## HfZr7Mo8O32 (space group I-42m), (102) surface plane, from the bulk band edges
ML-r²SCAN+U results
VBM depth below vacuum: 5.7 eV

## KCrZrS4 (space group P2/m), (001) surface plane, from the bulk band edges
ML-r²SCAN+rVV10 results
VBM depth below vacuum: 2.5 eV